A fitted model's guesses for known or invented materials (not simulated directly)

Q: What does ML-HSE06 give for Cl on S's site in PtS2 (R-3m) (remark: further charges may be stable)?
A: The transition level above valence band (+1/0) is 1.24 eV.

Task: estimate the ML-r2SCAN result for the (11-1) surface of Ba7SrZr8In16N32 (P-1).
Answer: ionization potential 3.56 eV